# ML estimates for known or invented materials (not simulated directly)

| formula | space group | system | functional | result |
|---|---|---|---|---|
| Zr2Na5F13 | C2/m, monoclinic | calculated at 300 K | ML-DFT-r2SCAN | isotopically pure κph 1.3 W/m-K |
| ZrTl4S4 | P-1, triclinic | - | ML-r2SCAN+rVV10 | directionally averaged lattice thermal conductivity κl at 300 K for a monoisotopic composition (Peierls–Boltzmann equation, r2SCAN) 0.4 W/m-K |
| TiPbO3 | Pbam, orthorhombic | temperature: 300 | ML-DFT-r2SCAN | directionally averaged lattice thermal conductivity κl at 300 K for a monoisotopic composition (Peierls–Boltzmann equation, r2SCAN) 2.0 W/m-K |
| CdRb2SiSe4 | Pca2_1, orthorhombic | temperature: 300 | ML-r2SCAN+rVV10 | directionally averaged lattice thermal conductivity κl at 300 K for a monoisotopic composition (Peierls–Boltzmann equation, r2SCAN) 0.4 W/m-K |
| CrGeTe3 | R-3, rhombohedral | calculated at 300 K | ML-r2SCAN+rVV10 | isotopically pure κph 9 W/m-K |
| Al7P5Se3 | C222, orthorhombic | calculated at 300 K | ML-r2SCAN+rVV10 | isotopically pure κph 20 W/m-K |
| Sr2CoB2O6 | C2/m, monoclinic | calculated at 300 K | ML-r2SCAN+U | isotopically pure κph 4 W/m-K |
| Pu6La4B2O21 | Pbcn, orthorhombic | calculated at 300 K | ML-r2SCAN+U | isotopically pure κph 2.2 W/m-K |